Surrogate-model predictions

Calculations on nickel(110) [Fm$\bar{3}$m] on bismuth oxyselenide (103) [I4/mmm] with ML-estimated r2SCAN+rVV10 (remark: this method failed a lab check: work of separation) yield a work of separation of 1.93 J/m².
Calculations on cobalt(111) [Fm$\bar{3}$m] on HoHg(111) [Pm$\bar{3}$m] with ML-estimated r2SCAN+rVV10 yield a work of separation of 2.93 J/m².
With ML-estimated r2SCAN+rVV10, we obtain for P3121 Te(10-10) on Fm-3m HfO2(110) a work of separation of 0.47 J/m².
With ML-estimated r2SCAN+rVV10, we obtain for TbHg(111) [Pm$\bar{3}$m] on cobalt monosilicide (111) [P2$_1$3] a work of separation of 3.17 J/m².
Calculations on Pnnm FeSe2(101) on C2/c BiVO4(010) with ML-estimated r2SCAN+rVV10 yield a work of separation of 0.39 J/m².
Calculations on MgAl$_2$Se$_4$(0001) [R$\bar{3}$m] on strontium yttrium oxide (100) [Pnma] with ML-estimated r2SCAN+rVV10 yield a work of separation of 0.28 J/m².
With ML-estimated r2SCAN+rVV10, we obtain for Bi$_2$OS$_2$(001) [P4/nmm] on aluminum phosphide (110) [F$\bar{4}$3m] a work of separation of 0.78 J/m².
Calculations on the lithium aluminate (100)–yttrium(0001) interface with ML-estimated r2SCAN+rVV10 (remark: this method failed a lab check: a work of adhesion's change between two substrates) yield a work of separation of 0.74 J/m².
Calculations on I4/mmm WSi2(101) on Pnma BaI2(101) with ML-estimated r2SCAN+rVV10 (remark: this method failed a lab check: work of separation) yield a work of separation of 0.49 J/m².
Calculations on LiGa(111) [Fd$\bar{3}$m] on pentatitanium trisilicide (0001) [P6$_3$/mcm] with ML-estimated r2SCAN+rVV10 yield a work of separation of 2.59 J/m².
With ML-estimated r2SCAN+rVV10, we obtain for Ir$_3$Ge$_7$(110) [Im$\bar{3}$m] on Cu$_2$CdSiTe$_4$(110) [I$\bar{4}$2m] (remark: this method failed a lab check: work of separation) a work of separation of 1.29 J/m².
Calculations on I4/mcm Zr2Ni(110) on Pm-3m MgPd(111) with ML-estimated r2SCAN+rVV10 yield a work of separation of 3.35 J/m².
With ML-estimated r2SCAN+rVV10, we obtain for rubidium germanium iodide (100) [Pm$\bar{3}$m] on barium zirconate (100) [Pm$\bar{3}$m] a work of separation of 0.62 J/m².
Calculations on tantalum ditelluride (20$\bar{1}$) [C2/m] on hafnium disulfide (0001) [P$\bar{3}$m1] with ML-estimated r2SCAN+rVV10 (remark: this method failed a lab check: work of separation) yield a work of separation of 0.33 J/m².
Calculations on silver(110) [Fm$\bar{3}$m] on terbium oxytelluride (103) [I4/mmm] with ML-estimated r2SCAN+rVV10 (remark: this method failed a lab check: work of separation) yield a work of separation of 1.02 J/m².
Calculations on Cu$_6$Sn$_5$(110) [C2/c] on hafnium carbide (100) [Fm$\bar{3}$m] with ML-estimated r2SCAN+rVV10 yield a work of separation of 2.06 J/m².